Estimates, from a fitted model

Columns: ML-estimated total thermal conductivity [W/mK]; ML-estimated formation enthalpy [eV/atom]; ML-estimated bulk modulus [GPa]; ML-estimated coefficient of linear thermal expansion [10⁻⁶ K⁻¹]
Mn3Ge2H6 | 5.8 -0.05 47 19
ZnCuAs | 8 -0.17 80 18
Mg2Ge0.22Si0.78 | 4.1 -0.26 55 13
Al4Cd7Se13 | 1.6 -0.85 40 7.0
NaP2 | 2.0 -0.40 27 23
SbTe2H5CNO8 | 1.0 -0.98 27 23
Sm6Tl4Ge6O27 | 2.1 -2.41 130 7.8
Cs9Ga3CoP7 | 0.8 -0.58 21 26